Output of a DFT surrogate

MgGeSe₂ [Pmc2₁] / ML-r2SCAN / me* (DOS): 0.70 m0